{"compound": "La8Lu4CoNi3O24", "space_group": "R-3", "method": "ML-r2SCAN+U shifted to the HSE06 gap", "refractive index at 589 nm (across c)": 2.66}
{"compound": "Br6 S1 Sc4", "space_group": "Pbam", "method": "ML-r2SCAN+rVV10", "remark": "probably metallic, and in good metals electrons carry most of the heat", "minimum lattice thermal conductivity [W/(m K)]": 0.491}
{"compound": "Ba3Al6GaGe3Bi7", "space_group": "Pmm2", "method": "ML-r2SCAN+rVV10", "resistivity times mean free path along best axis [×10⁻¹⁶ Ω m²]": 21.3}
{"compound": "Ca6ZnSn3Sb4", "space_group": "I4/m", "method": "ML-r2SCAN", "absorption of a small sphere in water (700 to 1350 nm) [μm²/μm³]": 5.23}
{"compound": "F1 Ge4 H5 Pb5 Pd2 Rh2", "space_group": "I-4m2", "method": "ML-r2SCAN", "Young's modulus [GPa]": 49.6}
{"compound": "Al2 I2 O8 Se3 Si1", "space_group": "P1", "method": "ML-r2SCAN+rVV10 shifted to the HSE06 gap", "birefringence at long wavelengths": 0.51}
{"compound": "La6BaPt2", "space_group": "P21/c", "method": "ML-r2SCAN", "formation energy with spin-orbit coupling [eV/atom]": -0.57}
{"compound": "Al12 Ga4 Hf5 Os2 Rh1", "space_group": "P3m1", "method": "ML-r2SCAN", "daylight through a 10 nm film [%]": 20.4}
{"compound": "Al1 Eu1 F5", "space_group": "C2/c", "method": "ML-r2SCAN+U", "vibrational free energy (200 K) [meV/atom]": 40.9}
{"compound": "Tm2ZnS4", "space_group": "P-4m2", "system": "at 300 K", "method": "ML-r2SCAN", "median free path (heat carriers) [nm]": 121}
{"compound": "YMg3As3", "space_group": "P63/mmc", "method": "ML-r2SCAN+rVV10", "electron mass (along c) [m_e]": 1.61}
{"compound": "O4 Sr2 V1", "space_group": "Pna2_1", "method": "ML-HSE06", "birefringence": 0.040}